interface of Sr₀.₅Ca₀.₅Zr₀.₇₅Ti₀.₂₅O₃ with LaAl₀.₅Y₀.₅O₃ on LaScO₃(001) | an ML model of a dielectric-dependent hybrid+SOC (remark: this method failed a lab check) | barrier height for holes going from Sr₀.₅Ca₀.₅Zr₀.₇₅Ti₀.₂₅O₃ to LaAl₀.₅Y₀.₅O₃ -0.26 eV
half-Heusler AlLiGe, temperature: 300 | ML-r2SCAN meta-GGA | lattice contribution to the thermal conductivity at 300 K (directional average, single isotope per element, r2SCAN + BTE) 20.2 W m-1 K-1
C₉H₉ClN₂O₂ in #2 | ML-r2SCAN+rVV10 | electron effective mass m* 6.2 m0
TiBa₃Se₅ in #140, substitutional bromine impurity at the selenium site, at the chemical potential limit most favorable to the defect | ML-r2SCAN+rVV10 with HSE06 band edges (remark: further charges may be stable) | formation energy with the Fermi level at midgap -0.20 eV